Neural-network predictions for possibly hypothetical materials:

ML-r2SCAN+rVV10 gives a NiAl(110)/β-gallia-structured Al$_{2}$O$_{3}$(100) stack (remark: this method failed a lab check) a contact angle of 140 degrees.

ML-r2SCAN+rVV10 predicts that an Al$_{3}$Sc(111)/MgWO$_{4}$(010) stack (remark: this method failed a lab check) has a contact angle of 117 degrees.

ML-r2SCAN+rVV10 gives an Al$_{3}$Sc(111)/Ta-terminated Ta$_{2}$N(0001) stack (remark: this method failed a lab check) a contact angle of 0 degrees.

ML-r2SCAN+rVV10 predicts that a Tl(0001)/LiYF$_{4}$(101) stack (remark: this method failed a lab check) has a contact angle of 113 degrees.

ML-r2SCAN+rVV10 predicts that a Sb(0001)/TiSi-terminated Ti$_{5}$Si$_{3}$(0001) stack (remark: this method failed a lab check) has a contact angle of 0 degrees.

ML-r2SCAN+rVV10 gives a Zr(0001)/WB(112) stack (remark: this method failed a lab check) a contact angle of 0 degrees.

ML-r2SCAN+rVV10 gives CuAu(101) on AlN(10−10) (wurtzite structure) (remark: this method failed a lab check) a contact angle of 71 degrees.

ML-r2SCAN+rVV10 predicts that a Ni(001)/YAlO$_{3}$(100) stack (remark: this method failed a lab check) has a contact angle of 114 degrees.

ML-r2SCAN+rVV10 gives a Ca(111)/NaTaO$_{3}$(001) stack (remark: this method failed a lab check) a contact angle of 0 degrees.

ML-r2SCAN+rVV10 gives a Li(110)/KBr(001) stack (remark: this method failed a lab check) a contact angle of 125 degrees.

ML-r2SCAN+rVV10 predicts that a TiAl(101)/YSi(111) stack (remark: this method failed a lab check) has a contact angle of 75 degrees.

ML-r2SCAN+rVV10 predicts that RuAl(110) on Ru-ended RuSi(111) (caesium chloride structure) (remark: this method failed a lab check) has a contact angle of 67 degrees.

ML-r2SCAN+rVV10 gives Cu3Au(111) on KBr(110) (rock salt structure) (remark: this method failed a lab check) a contact angle of 136 degrees.

ML-r2SCAN+rVV10 predicts that a Pd(001)/MgSiN$_{2}$(010) stack (remark: this method failed a lab check) has a contact angle of 90 degrees.

ML-r2SCAN+rVV10 predicts that Ag(111) on Sc2O3(110) (bixbyite structure) (remark: this method failed a lab check) has a contact angle of 110 degrees.

ML-r2SCAN+rVV10 predicts that an Ag(111)/MgCO$_{3}$(10−14) stack (remark: this method failed a lab check) has a contact angle of 130 degrees.

ML-r2SCAN+rVV10 predicts that a Rh(001)/MgTiO$_{3}$(0001) stack (remark: this method failed a lab check) has a contact angle of 130 degrees.

ML-r2SCAN+rVV10 gives an In(101)/BaO-terminated BaSnO$_{3}$(001) stack (remark: this method failed a lab check) a contact angle of 69 degrees.

ML-r2SCAN+rVV10 predicts that an Os(0001)/diamond-structured C(110) stack (remark: this method failed a lab check) has a contact angle of 64 degrees.

ML-r2SCAN+rVV10 gives Au(001) on Li2O(111) (antifluorite structure) (remark: this method failed a lab check) a contact angle of 118 degrees.

ML-r2SCAN+rVV10 gives Ta(110) on W-ended WC(0001) (tungsten carbide structure) (remark: this method failed a lab check) a contact angle of 22 degrees.

ML-r2SCAN+rVV10 predicts that a Ga(010)/LiYF$_{4}$(112) stack (remark: this method failed a lab check) has a contact angle of 138 degrees.

ML-r2SCAN+rVV10 predicts that Ga(010) on Pt-ended PtCoO2(0001) (delafossite structure) (remark: this method failed a lab check) has a contact angle of 0 degrees.

ML-r2SCAN+rVV10 predicts that a Ce(001)/Pb-terminated PbTiO$_{3}$(100) stack (remark: this method failed a lab check) has a contact angle of 93 degrees.